Machine-learning estimates for real and hypothetical materials

Calculations on Sn<sub>2</sub>MgNa<sub>2</sub>S<sub>6</sub> (C2/m) with ML-r2SCAN yield an electronic contribution to the dielectric constant from r2SCAN of 5.30. With ML-HSE06, on the structure from HSEsol, we obtain for AsGa3Te4 (P63mc) an optical dielectric constant ε<sub>∞</sub> calculated with HSE06 of 9.1. With ML-r2SCAN and r2SCAN+rVV10, we obtain for WCu<sub>2</sub>O<sub>4</sub> (P-42m) an optical dielectric constant of 4.99. With ML-r2SCAN, we obtain for RuHg<sub>3</sub>Sn<sub>3</sub>Na<sub>6</sub>S<sub>14</sub> (C2/m) an optical dielectric constant of 6.53. With ML-r2SCAN, we obtain for SrLiN (P4<sub>2</sub>/mmc) an optical dielectric constant of 5.86. Calculations on SrSnB<sub>2</sub>O<sub>6</sub> (C2/m) with ML-r2SCANh yield an optical dielectric constant of 2.96. With ML-HSE06, we obtain for AlPSe4 (P-42c) an optical dielectric constant of 5.00. With ML-r2SCAN+U and HSE06, we obtain for V<sub>2</sub>Si<sub>3</sub>O<sub>9</sub> (P321) an optical dielectric constant of 3.11.